Ti (space group Im-3m), dilute Co solute by ML-r²SCAN => solution enthalpy referenced to the pure solute element 0.06 eV
Pt (space group Fm-3m), dilute Cu solute by ML-r²SCAN => solution enthalpy referenced to the pure solute element -0.45 eV
Bi (space group R-3m), dilute Sn solute by ML-r2SCAN+rVV10 => solution enthalpy referenced to the pure solute element 0.24 eV
bcc W, isolated Mg impurity by ML-r²SCAN => solution enthalpy referenced to the pure solute element 1.34 eV